| Crystal | Space group | Theory | Plasmonic quality −ε1/ε2 at 633 nm |
|---|---|---|---|
| tetragonal Ca₂SrAg₂ | P4/mbm | ML-r2SCAN | 1.32 |
| monoclinic AgBiMg₂Te₄ | P2/m | ML-r²SCAN+rVV10 | 0.00 |
| orthorhombic Ca₂Pt₂Cu | Immm | ML-r2SCAN | 0.10 |
| trigonal Ba₄As₁₅S₅ | P312 | ML-r²SCAN+rVV10 | 0.00 |
| La3Ag2Ba4 | C2/m | ML-r2SCAN | 0.55 |
| Mg10Nb3VIn2Pd12 | Amm2 | ML-r2SCAN | 0.38 |
| rhombohedral Mg₂Pd₃Al₂ | R3m | ML-r2SCAN | 1.42 |
| monoclinic Ca₆MgZn₅ | P2/m | ML-r2SCAN | 0.40 |
| OsZn2Ga3 | Fddd | ML-r2SCAN | 0.02 |
| orthorhombic SrAu₂In | Pnma | ML-r2SCAN | 0.36 |
| Nb2MoTe4 | P2/c | ML-r²SCAN+rVV10 | 0.00 |
| tetragonal Sr₂Pd₄In₃Bi | P4̄m2 | ML-r2SCAN | 1.26 |